crystal	theory	remark	unrelaxed W_sep [J/m2]
crystalline Cu3Ta on amorphous Al2O3	ML-r²SCAN	a learned potential made the glass	2.3